Estimated by a model fitted to DFT

Within ML-HSE06, tin migration by the interstitial mechanism in SiC [P63mc] (4H, charge +4) is found to have a rate-limiting migration barrier of 3.53 eV.